Machine-learning estimates, not calculations

When trigonal Ti₃O (0001) on an InSe (0001) [P6₃/mmc] substrate is calculated with ML-r2SCAN+rVV10 (remark: this method failed a lab check: work of separation), the work per unit area to separate the interface into two free surfaces is 2.52 J m-2.
We ran ML-r2SCAN+rVV10 on hexagonal Ta₅N₆ (0001) on a trigonal Ta₂C (0001) substrate and found that its work per unit area to separate the interface into two free surfaces is 2.8 J m-2.